ML estimates for possibly hypothetical materials:

## AgCoF4 in P21/c
ML-r²SCAN+U results
estimated band gap Eg: 0.54 eV

## In5Mg8Pt3Y in P-43m
ML-r2SCAN meta-GGA results
bare plasma frequency ωpl: 3.99 eV

## KLuGeS4 in P21, (001) surface
ML-r²SCAN+rVV10 results
γ_surf: 0.25 J m-2

## film of F-43m InSb(110) on I41/amd HfSiO4(101)
ML-r²SCAN+rVV10 with HSE06 band edges results
ΔEv (InSb relative to HfSiO4): 3.24 eV